# Approximate values from a learned model for materials that may not exist (not calculations)

formula, symmetry, theory, E_coh with spin-orbit coupling [eV/atom]
Nb3Rh2Ir3, Pmmm, ML-DFT-r2SCAN, 6.70
Ca3HfMg3ZnCu4Sn4, Amm2, ML-DFT-r2SCAN, 3.23
Ta2PdSe7, C2/m, ML-r2SCAN+rVV10, 4.54
InRu2Mg, P4/mmm, ML-DFT-r2SCAN, 4.04
Ba2Sn3S3Br11Cl2F9, P-1, ML-r2SCAN+rVV10, 3.29
Ba3MnSn2O9, P-3m1, ML-DFT-r2SCAN, 5.25
Sr5Sc12In19Sn7, P2/m, ML-DFT-r2SCAN, 3.38
La2Ru3AlZn4, P-4m2, ML-DFT-r2SCAN, 3.83
K2AgBiF6, Fm-3m, ML-DFT-r2SCAN, 3.51
ScAl5Si, P4/mmm, ML-DFT-r2SCAN, 4.01
CeCu2Si, Cmcm, ML-DFT-r2SCAN, 4.47
PbY3I3, I4132, ML-r2SCAN+rVV10, 3.92